Estimates, from a fitted model

For each compound: ML-estimated Debye temperature Θ_D [K]; ML-estimated average atomic volume [Å³]; ML-estimated bulk modulus B [GPa]; ML-estimated modulus of rigidity [gigapascals]
Zr₃Ge | 283 20.8 110 59
Li₀.₈₈Nb₃O₀.₂N₃.₈ | 545 10.24 260 150
Co₅MnAs | 394 11.95 150 73
Ru₂Hf | 311 16.01 240 75
TaCrS2 | 325 15.58 120 68
Bi₂Cr₂Sr | 172 26.0 44 19.6
Re₂YSiN | 343 15.10 210 96
Sc₄Ir₇Ga₆ [Im3̄m] | 301 15.84 190 75
Eu₃Ba₂Se₂ | 155 37.8 27 14.6
CeSi1.8Ge0.2CMo2 | 406 15.86 160 95
CeFeSiPd₄ | 251 16.59 140 44.5
Ti₀.₈₆₇Fe₁.₄₆₃Sb₀.₉₉P₀.₀₁ | 389 15.50 130 69
InTe₁.₇Se₀.₃ [P2₁/m] | 161 32.4 25 13.5
Mn₂.₆₆Rh₄.₆Pd₀.₄B₂ | 361 12.27 210 86
Pt₂B | 255 12.77 250 62
Au₃DyB [P4mm] | 202 16.85 130 37.9